* Ca6CoFe(SeO3)8 (I-4): ML-r2SCAN+U and PBEsol+U ε(0) 9.1
* GaSbS3(101) (Pnma), from the bulk band edges: ML-HSE06 E_vac − E_VBM 6.00 eV
* Zr3Ga2/4H-SiC (000-1) Schottky junction: ML-r²SCAN interfacial energy γ 1.36 J/m2
* Nd2SiO5 (C2/c), nitrogen-on-oxygen substitution: ML-r2SCAN with HSE06 band edges (remark: further charges may be stable; 4f levels left out) (0/-) thermodynamic transition level above the valence band edge 2.34 eV
* MnFeCo2Si2Ge (P-3m1), Co_Mn–Mn_Co double antisite, charge: 0: ML-r²SCAN site-exchange energy for two neighboring atoms 0.15 eV
* YScSe3 (C2/m), vanadium-on-yttrium substitution, in the growth limit that most favours this defect: ML-r2SCAN+rVV10 with HSE06 band edges (remark: further charges may be stable) defect formation energy at mid-gap 0.65 eV
* Rb3NaBe2F8 (P-3m1): ML-r²SCAN conduction-band effective mass 0.55 m_0
* Ru6Al2Rh (Fm-3m): ML-r²SCAN plasma energy ħω_p 5.38 eV
* RbLaCuO3 (C2/m): ML-r²SCAN predicted band gap 1.09 eV
* largely disordered CaMg on amorphous HfSiO4: ML-r²SCAN (remark: a learned potential made the glass; this method failed a lab check) WF_eff 3.58 eV
* Y2Zn2Sb2SO (P3): ML-r²SCAN (remark: without LO-TO splitting) highest phonon wavenumber at q = 0 (without LO–TO splitting) 430 1/cm
* Ba3InAs3(001) (Pnma), from the bulk band edges: ML-r2SCAN+rVV10 E_vac − E_VBM 2.51 eV
* CrIn2Ag2Sn2Se10 (P21), dysprosium-on-silver substitution: ML-HSE06 (remark: further charges may be stable; 4f levels left out) (0/-) thermodynamic transition level above the valence band edge 0.98 eV
* MgInCrO4 (Pnma), interstitial Mg: ML-HSE06 (remark: further charges may be stable) (+/0) thermodynamic transition level above the valence band edge 3.57 eV
* CuZn (110)–Li2O (110) (antifluorite structure) interface: ML-r2SCAN+rVV10 (remark: this method failed a lab check) work of separation 1.03 J/m2
* BaAg2BS4 (I-42m): ML-r²SCAN direction-averaged coefficient of linear thermal expansion (CLTE) at 300 K 13.8 ppm/°C